intermetallic Mg$_{2}$RuPt$_{3}$ (R$\bar{3}$m, #166); ML-r2SCAN; Drude plasma energy (maximum over directions): 4.67 eV
intermetallic Y$_{3}$Pd$_{8}$Au (R3m, #160); ML-r2SCAN; Drude plasma energy (maximum over directions): 3.36 eV
Ti2TeAs3 (P-4m2); ML-r2SCAN; Drude plasma energy (maximum over directions): 4.60 eV
intermetallic LaInRu (C2/m, #12); ML-r2SCAN; Drude plasma energy (maximum over directions): 3.46 eV
intermetallic HfZrIr$_{2}$ (Cmcm, #63); ML-r2SCAN; Drude plasma energy (maximum over directions): 5.54 eV
zinc tungsten palladium germanide (Zn$_{2}$WPd$_{4}$Ge) (P6/mmm, #191); ML-r2SCAN; Drude plasma energy (maximum over directions): 5.04 eV
Si$_{2}$Te$_{3}$ (R$\bar{3}$m, #166); ML-r2SCAN+rVV10; Drude plasma energy (maximum over directions): 4.02 eV
magnesium uranium manganese silicide (MgU$_{3}$Mn$_{2}$Si$_{10}$) (Cmmm, #65); ML-r2SCAN; Drude plasma energy (maximum over directions): 1.88 eV